FrK2Cu3As2 (R-3m) by ML-r²SCAN+rVV10 → heat of formation -0.4 eV atom⁻¹
CaY4Ti2Se8 (I422) by ML-r2SCAN → heat of formation -1.9 eV atom⁻¹
MnFeSi3 (P-4c2) by ML-r2SCAN → heat of formation -0.2 eV atom⁻¹
Y6Ni23C (Fm-3m) by ML-r2SCAN → heat of formation -0.3 eV atom⁻¹
GaB31N32 (Imm2) by ML-HSE06+D3 → heat of formation -1.3 eV atom⁻¹
MgNi2Ge2 (I4/mmm) by ML-r2SCAN → heat of formation -0.3 eV atom⁻¹
KLiCrCl6 (C2) by ML-r²SCAN+U+rVV10 → heat of formation -1.5 eV atom⁻¹
BiCuSe (Pmn21) by ML-r2SCAN → heat of formation -0.1 eV atom⁻¹